ML estimates for known or invented materials (not calculations):

According to an ML model of the study of adsorption in HSE06+D4 (starting from r2SCAN's structures), the (112̄0) surface of AlZnSbSe [R3m] has a ΔE_ads of S (HSE06-D4) of -0.69 eV.
At the ML-DFT-r2SCAN level, Mg and Bi on each other's sites in LaCeMgBi intermetallic [F4̄3m] (charge: 0) shows a formation energy of a close antisite pair of 0.25 eV.
According to an ML model of the study of adsorption in HSE06 (starting from r2SCAN's structures), the (0001) surface of titanium indium nitride Ti₂In₂N [R3̄m] has a HSE06 adsorption energy of CO of -0.07 eV.
At the ML-r2SCAN+U level, BaSrMn2Se2O12 [P-1] shows a modulus of elasticity in shear of 37.8 GPa.
At the ML-DFT-r2SCAN level, Sr₈Ag₂IrRh₃ intermetallic [P6₃/mmc] shows an intrinsic resistivity at 300 K of 54 uOhm cm.
According to ML-DFT-r2SCAN, the strontium calcium chromium germanide Sr₆Ca₃Cr₂Ge₁₀ [P4/mmm] has a predicted band gap Eg of 0.00 eV.
According to ML-DFT-r2SCAN, Hf3Zr2Fe3Ni15Ru [C2/m] has a formation energy from the elements of -0.33 eV atom⁻¹.
According to ML-DFT-r2SCAN, the copper scandium gallium oxide Cu₄Sc₃GaO₈ [P6₃/mmc] has an effective mass of holes of 4.1 m_e.
At the ML-DFT-PBEsol level, KTP-type NaTiO₅P shows a K0 of 93 GPa.
At the ML-DFT-r2SCAN level, the OsB₂/diamond (111) interface shows an areal energy density of the interface of 3.63 J/m2.
At the ML-DFT-r2SCAN level, AgReKCs₃O₆ [R3m] shows an effective mass of electrons of 1.95 m_e.
At the ML-DFT-r2SCAN level, the holmium rhodium carbide HoRh₃C [Pm3̄m] shows an unscreened plasma frequency of 1.81 eV.
According to ML-DFT-r2SCAN, the barium iridium ruthenium oxide Ba₁₅Ir₆Ru₄O₃₅ [I4/m] has a K0 of 131 GPa.
At the ML-r2SCAN, quasi-harmonic to first order level, AlInZr₂Er₂La₂ [P4̄m2] shows a mean linear thermal expansion coefficient at 300 K from r2SCAN of 10.1 ppm/°C.
According to ML-DFT-r2SCAN, ZrIr3 on GaN(10-10) has an areal energy density of the interface of 1.60 J/m2.
At the ML-DFT-HSE06 level, the gallium aluminum antimonide Ga₆Al₇Sb₁₃ [R3] shows a predicted band gap Eg of 1.37 eV.
According to ML-r2SCAN with HSE06 band edges, Fr-site Tb in FrNa2Cu3P2 [R-3m] (remark: further charges may be stable; 4f levels left out) has a (0/1+) donor level above the valence band of 1.02 eV.
According to ML-DFT-r2SCAN, Ta3B4 on CdS(10-10) has an areal energy density of the interface of 1.36 J/m2.
According to ML-r2SCAN on a learned potential's paths, N vacancy (V_N) diffusion in tantalum zinc nitride Ta₅ZnN₅ [C2/m] (path: the easiest) has a barrier height for migration of 2.50 eV.
At the ML-DFT-HSE06 level, the (100) surface of SrSP₂O₇ [P2₁/c] (from the bulk band edges) shows an E_vac − E_VBM of 8.06 eV.
According to ML-r2SCAN+rVV10, B₇H₁₃N₃ [P1̄] has an effective mass of electrons of 4.3 m_e.
At the ML-DFT-r2SCAN level, the lead zirconium hafnium oxide Pb₅Zr₂Hf₃O₁₅ [Pmm2] shows an ε∞ (r2SCAN) of 5.46.
At the ML-DFT-r2SCAN level, the praseodymium nickel selenide Pr₂Ni₁₂Se₇ [R3̄] (remark: 4f levels left out) shows a predicted band gap Eg of 0.00 eV.
According to ML-DFT-r2SCAN, MgSrB₂O₅ [P1] has an average linear thermal expansivity at T = 300 K of 10.4 ppm/°C.
According to an ML model of the study of a defect (r2SCAN, against HSE06's band edges), a N_O center in SrHfO₃ (strontium hafnate) [Pnma] (remark: further charges may be stable) has an energy of formation of the defect with the Fermi energy at the gap centre, in the growth limit that favours it of 1.20 eV.
According to ML-DFT-r2SCAN, TlGdW2O8 [I-4] has a predicted band gap Eg of 3.06 eV.
According to ML-DFT-r2SCAN, the rubidium beryllium vanadium oxide RbBeVO₄ [Pna2₁] has an ε∞ (r2SCAN) of 2.98.
At the ML-r2SCAN+rVV10 with HSE06 band edges level, NiAl (110)/Ta₃N₅ (110) shows an n-SBH of 0.38 eV.
According to ML-r2SCAN with HSE06 band edges, a vanadium atom occupying a Ca lattice site in orthorhombic dicalcium germanide (in the growth that favours it most) (remark: further charges may be stable) has a defect formation enthalpy with the Fermi energy at midgap of 1.26 eV.
According to ML-r2SCAN+rVV10, the barium cobalt oxide Ba₃CoO₅ [P4/ncc] has a formation energy from the elements of -2.44 eV atom⁻¹.
According to ML-r2SCAN+rVV10, the LaCuOS (001) (P4/nmm)/ZrGe₂ (010) (Cmcm) interface (remark: this method failed a lab check) has a work of separation per unit area of 2.20 J/m2.
According to ML-r2SCAN on a learned potential's paths, Ga migration by the interstitial mechanism in V2Pd9Ga [P4/mmm] (path: the easiest) has a barrier height for migration of 0.96 eV.